These calculated values have been blurred a little, so none is exact.

Q: What is the approximate r2SCAN+rVV10 with HSE06 band edges electron barrier height for a ZrRu(110) [Pm-3m]/CsF(100) [Fm-3m] stack (remark: this method failed a lab check: a barrier's change between two metals on one substrate)? A: 1.04 eV.
Approximate r²SCAN predicts the minimum computed energy of the pair at 4.37 Å relative to the pair at its shortest separation (total charge +1) for Sc on Al's site next to Si on Al's site in wurtzite AlN (P63mc) to be about 0.28 eV.
Note that the approximate HSE06 max. ETS over solute jumps for migration of the B_C–v_C pair in diamond-cubic carbon (2- charge state, unpaired electrons: 1) is about 0.56 eV.
We consider Al on Hf's site next to N on O's site in HfO2 (Pca21), for which the approximate r²SCAN minimum computed energy of the pair at 4.0 Å relative to the pair at its shortest separation (total charge -2) is -0.14 eV.
Evaluating the E_mig along [0 1 0] for Si interstitial migration in orthorhombic yttrium trifluoride (4+ charge state) (remark: 1 of the search's elastic bands or relaxations gave no result, which could hide a lower path) with approximate r²SCAN gives 2.03 eV.
Within the approximate r²SCAN approximation, the total energy with the impurity replacing As in the first atomic layer of In0.25Ga0.75As minus that with it at the main interface site for Sb in place of As at the interface of In0.25Ga0.75As on GaAs(001) (1.56×10¹⁴ per cm²) takes the value 0.0 eV.
Here the change in band lineup (AlAs minus GaAs) for the AlAs/GaAs(001) heterojunction with an interfacial Cl interstitial (1.56×10¹⁴ per cm²) is given by approximate r²SCAN as about 0.1 eV.
In the case of tin sitting on aluminum or gallium sites where the AlAs layer meets the underlying GaAs(001) (1.56×10¹⁴ per cm²), the energy with respect to the main interfacial site when substituting for gallium in the fourth atomic layer of GaAs from approximate r²SCAN is about 0.06 eV.
Method: approximate HSE06+SOC; property: barrier height for holes going from the first layer to the second layer; structure: CdS/Mg0.75Hg0.25S, coherently strained to (001)-oriented InP; value: 0.16 eV.
The approximate r²SCAN value of the pair binding energy for C_O (q = +4) + Ta_Hf (q = +1) ⇌ (C_O-Ta_Hf) (q = +5) (positive = bound) for C_O–Ta_Hf in monoclinic hafnium dioxide (remark: the host may rearrange around C_O–Ta_Hf(+5); C_O–Ta_Hf(+5) may not be converged) is about -0.9 eV.
Our approximate HSE06 estimate of the max. ETS over solute jumps for N migration by the vacancy mechanism in InP (F-43m, zinc-blende, on P's site, paired with a vacancy of P, charge -1) is about 1.9 eV.
The predicted barrier height for electrons going from the substrate to the film for the SiGe(110) [F-43m]/ScPdSb(110) [F-43m] interface, using approximate r2SCAN+rVV10 with HSE06 band edges, is 0.4 eV.
Q: What is the approximate r²SCAN E(solute at interface) − E(solute in bulk Al0.25Ga0.75N) for scandium sitting on aluminum or gallium sites where the Al0.25Ga0.75N layer meets the underlying GaN(0001) (2.85×10¹⁴ per cm²)? A: -0.01 eV.
The approximate r²SCAN functional places the ΔE_seg (deepest site) for the Hf impurity in Au at T = 850 K at -0.60 eV.
